The ML-estimated atomic volume of BaPa2Co2S8 is 21.5 Å³.